Predictions of a model fitted to DFT for known or invented materials (not simulated directly)

We ran ML-r²SCAN on Ba5(VO4)2(SeO4)Se (Pm) and found that its bulk elastic modulus is 54 GPa. We ran ML-r²SCAN on Hf₃Ga₃Re₂W₂C₆ (P6₃/mmc) and found that its plasma energy is 2.69 eV. When Hf₂SN₂ (P1) is calculated with ML-r2SCANh, the static relative permittivity is 19.9. When Ba3Al2P4 (Pnma) is calculated with ML-HSE, the high-frequency dielectric constant is 7.50.